Estimates, from a fitted model

Columns: ML-estimated mean atomic volume [Å³ per atom]; ML-estimated hardness [HV]; ML-estimated melting point [K]; ML-estimated thermal conductivity [W/(cm K)]
Mo4 O9 = 11.61 1054 1630 0.127
Lu6 O12 Te1 = 12.84 1108 2493 0.0281
KGdTe2O6 = 16.99 325 1256 0.0123
I1 K1 Ni1 O6 = 14.44 349 955 0.0372
CsFeO2 = 18.61 256 1533 0.0313
Ag1 Ni1 O4 P1 = 11.27 458 1256 0.0177
tetragonal N3 Si2 [P4/mbm] = 10.14 3265 2227 0.80
K2Co3H10Se3O18 = 11.33 204 726 0.0151
SrCdSn = 29.1 176 1212 0.0166
Ho$_2$Ti$_{1.94}$Sn$_{0.06}$O$_7$ = 11.69 1193 2133 0.0195
SrHgSnSe4 [Ama2] = 29.0 158 1080 0.0051
Ca1 H2 K2 O9 Se2 = 14.17 183 921 0.0128
Zr4Ag2O = 18.05 597 1726 0.0285
B2 Ga1 In1 S6 = 19.84 354 1068 0.0177
Mg2BBr0.02I0.98N2 = 17.94 406 1431 0.0396
Ba1 Mo1 O8 S1 Zn1 = 14.01 419 1204 0.0180